Surrogate-model predictions

3C-SiC, vacancy-mediated F_Si (V_Si partner) with charge -1 | ML-predicted r2SCAN | migration barrier: 5.2 eV
zinc-blende BAs, mobile interstitial Mo [+1] | surrogate r2SCAN | migration barrier: 2.62 eV
GaP (space group F-43m), migration of interstitial Hf, zinc-blende, charge +4 | estimated r2SCAN | activation energy for migration: 2.26 eV
Cu2O (space group Pn-3m), Co migration by the interstitial mechanism, cuprite, charge +2 | ML-estimated r2SCAN | energy barrier for diffusion (excluding formation): 0.55 eV
orthorhombic NiSi, Te_Ni + V_Ni complex | estimated r2SCAN | migration barrier: 2.43 eV
tetragonal ZrO2, Al_Zr–V_Zr pair [-5] | estimated r2SCAN | migration enthalpy: 2.87 eV
ZnTe, +2 state of mobile interstitial C, zinc-blende | ML-estimated r2SCAN | diffusion barrier: 0.69 eV
BN, Ba(i) in the +2 charge state, hexagonal | estimated r2SCAN | diffusion barrier: 0.49 eV
GeO2 (space group P42/mnm), bismuth migration by the interstitial mechanism, rutile, charge +3 | estimated HSE06 | energy barrier for diffusion (excluding formation): 1.69 eV
BeO, Nb_Be + V_Be complex in charge state +1, wurtzite | ML-predicted r2SCAN | migration enthalpy: 2.78 eV
polar orthorhombic HfO2, interstitial Fe atoms in the +3 charge state | ML-HSE06 | migration barrier: 2.82 eV
InGaZnO4 (space group P2/m), Si migration by the interstitial mechanism, ordered crystalline, charge +2 | ML-predicted r2SCAN | hopping barrier for long-range diffusion: 1.37 eV
fluorite-type NiSi2, vacancy-mediated O_Si (V_Si partner) | ML-predicted r2SCAN | kinetic barrier to long-range diffusion: 1.64 eV
ZnO, As in interstitial configuration [+1], wurtzite | surrogate HSE06 | migration barrier: 1.01 eV
SnO2 (space group P42/mnm), Pd_i(+3), rutile | estimated r2SCAN | migration barrier: 0.92 eV
La2O3 (space group P-3m1), interstitial Zr diffusion, hexagonal, charge +4 | ML-predicted HSE06 | migration enthalpy: 1.72 eV